ML estimates for possibly hypothetical materials (not first-principles results):

Calculations on KInICl (P-1) with ML-r2SCAN+rVV10 yield a hole effective mass of 1.09 m_0. With ML-r2SCAN+rVV10, we obtain for C10H16N2As3S4 (C2/c) a hole effective mass of 6.1 m_0. With ML-DFT-r2SCAN, we obtain for CsK3Tc2O6 (cesium potassium technetium oxide) (R-3m) a hole effective mass of 10.7 m_0. Calculations on PbGe2I6 (R-3m) with ML-r2SCAN+rVV10 yield a hole effective mass of 1.35 m_0. With ML-HSE06 with spin-orbit coupling where it matters, averaged at 300 K, over all directions, we obtain for Mg3Sc6Hg3TeSe14 (Pmma) (carriers: holes) a ⟨m_h*⟩ (HSE06) of 0.54 m_0. Calculations on ZnH10C8N6Cl2 (Fd-3m) with ML-r2SCAN+rVV10 yield a hole effective mass of 6.1 m_0. Calculations on H10C8SBrN3 (P21/m) with ML-r2SCAN+rVV10 yield a hole effective mass of 5.5 m_0. Calculations on ScAlCr2O6 (scandium aluminum chromium oxide) (R3) with ML-r2SCAN+U yield a hole effective mass of 6.9 m_0.